Machine-learning estimates, not calculations

With ML-estimated HSE06, we obtain for Ti on Zr's site next to interstitial N in monoclinic ZrO2 in P21/c a pairing energy for E_F = E_v + E_g/2 (energy released on pairing) of 0.41 eV.
With estimated HSE06, we obtain for the chlorine–molybdenum complex (Cl(O)–Mo(Ga)) in beta-Ga2O3 in C2/m a pairing energy for Cl(O)⁺ + Mo(Ga)³⁺ -> (Cl(O)–Mo(Ga))⁴⁺ (energy released on pairing) of -1.36 eV.
Calculations on the arsenic–germanium complex (As(O)–Ge(Zn)) in ZnO with ML-estimated HSE06 yield a pairing energy for As(O)⁰ + Ge(Zn)²⁺ -> (As(O)–Ge(Zn))²⁺ (energy released on pairing) of 0.68 eV.
With ML-HSE06, we obtain for Cl on N's site next to La on Al's site in wurtzite AlN in P63mc a pairing energy for E_F = E_v + E_g/2 (energy released on pairing) of 0.4 eV.